Bi1.2Sb0.8Te0.5Se2.5 is characterized by a room-temperature ML-estimated total thermal conductivity of 0.88 W m⁻¹ K⁻¹.
HPrTi2O6 is characterized by a room-temperature ML-estimated total thermal conductivity of 2.42 W m⁻¹ K⁻¹.
Y6GaS4 (Cmcm) is characterized by a room-temperature ML-estimated total thermal conductivity of 3.71 W m⁻¹ K⁻¹.